{"compound": "In14Sn3Bi2B2", "space_group": "F-43m", "method": "ML-r²SCAN", "ε2 at 1.5 eV excluding the intraband (Drude) term": 44}
{"compound": "BiMg₂O₂(VO₄)", "space_group": "R3̄c", "system": "neutral missing O atom, oxygen chemical potential at its upper limit", "method": "ML-r²SCAN", "total magnetic moment change ΔM [Bohr magnetons]": 0.0}
{"compound": "Au (001)/BaF₂ (111) stack", "method": "ML-r2SCAN+rVV10", "remark": "this method failed a lab check", "wetting angle θ [°]": 132}
{"compound": "C₁₄H₁₆O₄S", "space_group": "C2/c", "method": "ML-r2SCAN+rVV10", "energy spacing of the two uppermost valence bands [eV]": 0.00}
{"compound": "non-crystalline ZrO₂–Al₂O₃ (90.1 mol% ZrO₂, 9.9 mol% Al₂O₃)", "method": "ML-r2SCAN+rVV10", "remark": "a learned potential made the glass", "mean bond distance [angstrom]": 2.09}
{"compound": "GeSb4Te6Se", "space_group": "P-3m1", "method": "ML-r2SCAN+rVV10", "width of the largest phonon bandgap [cm⁻¹]": 0}
{"compound": "ScZr2Pd4P4", "space_group": "Pm", "method": "ML-r²SCAN", "atomisation energy per atom including spin-orbit effects [eV per atom]": 5.2}
{"compound": "LiAlSiAs2", "space_group": "P-1", "system": "at 300 K", "method": "ML-r²SCAN", "coherences' conductivity κC as a percentage of total lattice thermal conductivity": 4}
{"compound": "CsK₂Ho(PO₄)₂", "space_group": "P3̄m1", "system": "Se at the O position", "method": "ML-r2SCAN with HSE06 band edges", "remark": "further charges may be stable; 4f levels left out", "E_CBM - E(0/−) [eV]": 1.2}
{"compound": "ordered Na₀.₅K₀.₅AgTe", "space_group": "P3̄m1", "method": "ML-r2SCAN with spin–orbit coupling", "coefficient α of the SOC-induced valence-band spin splitting [eV Å]": 0.000}
{"compound": "Co₅TiO₁₂", "space_group": "C2/m", "method": "ML-r2SCAN+U+rVV10", "hole density-of-states effective mass [m_0]": 5}
{"compound": "Zn₂Ga₂S₅", "space_group": "P2₁", "method": "ML-r2SCAN shifted to the HSE06 gap", "limiting efficiency of a 0.5-micrometre-thick solar cell based on the direct absorption spectrum [%]": 2}